Estimated by a model fitted to DFT

With ML-estimated HSE06, we obtain for Ta on Hf's site next to interstitial Cu in HfO2 (Pca21) a binding energy (positive if they attract) (Fermi level at mid-gap) of 0.13 eV.
Calculations on the Nb–Cd complex (Nb_Zr–Cd_Zr) in monoclinic ZrO₂ (P2₁/c) with estimated HSE06 yield a binding energy (positive if they attract) (Cd_Zr(0) + Nb_Zr(+1) → Cd_Zr–Nb_Zr(+1)) of 0.23 eV.
Calculations on Ga on C's site next to interstitial Cr in 4H-SiC (P63mc) with ML-predicted HSE06 yield a binding energy (positive if they attract) (Fermi level at the valence band's top) of 0.42 eV.
With estimated HSE06, we obtain for the Cl–Al complex (Clᵢ–Al_Ga) in beta-Ga₂O₃ a binding energy (positive if they attract) (Al_Ga(0) + Cl_i(0) → Al_Ga–Cl_i(0)) of 0.15 eV.
Calculations on Fe on Ga's site next to Ta on Ga's site in wurtzite GaN (P63mc) with estimated HSE06 yield a binding energy (positive if they attract) (Fe_Ga(0) + Ta_Ga(+1) → Fe_Ga–Ta_Ga(+1)) of 0.91 eV.
With estimated HSE06, we obtain for the Ni–vacancy complex (Niᵢ–V_Si) in Si a binding energy (positive if they attract) (between neutral defects) of 1.33 eV.
Calculations on the H–Sn complex (Hᵢ–Sn_Al) in theta-Al₂O₃ with surrogate HSE06 yield a binding energy (positive if they attract) (between neutral defects) of 3.56 eV.
Calculations on the Y–Sc complex (Y_Zr–Sc_Hf) in ZrHfO₄ (Pc) (modeled as an ordered alloy) with ML-estimated HSE06 yield a binding energy (positive if they attract) (Sc_Hf(+1) + Y_Zr(0) → Sc_Hf–Y_Zr(+1)) of 0.93 eV.